Predictions of a model fitted to DFT

ML-r²SCAN+rVV10 run on Ta10H10Cl2O3 in P21 finished: density = 11 g/cm³
ML-vdW-DF-cx run on SSc7Se2 in I4mm finished: density = 4.1 g/cm³
ML-r²SCAN run on CoEr3Si3 in C2/m finished: density = 8.1 g/cm³
ML-LDA run on Ta26Fe3N28 in P-1 finished: density = 15 g/cm³
ML-r²SCAN run on Cs2Eu2Li2Se8SiSn in P1 finished: density = 4.6 g/cm³
ML-r²SCAN+rVV10 run on Ag3SnP16F48 in R3m finished: density = 2.8 g/cm³
ML-r²SCAN run on B2Na3O6Y in P2_1/c finished: density = 3.2 g/cm³
ML-PBEsol run on Hf8N33Zr32 in Pm-3m finished: density = 8.8 g/cm³
ML-SCAN run on As6Cd5Sn6 in R-3m finished: density = 6.3 g/cm³
ML-r²SCAN+rVV10 run on Ba2BeSb4Zn3 in P-4m2 finished: density = 6.2 g/cm³
ML-PBEsol run on Sc2Cr2TaSi3 in Cm finished: density = 6.4 g/cm³
ML-r²SCAN run on Ag2Be2O3 in C2/c finished: density = 6.3 g/cm³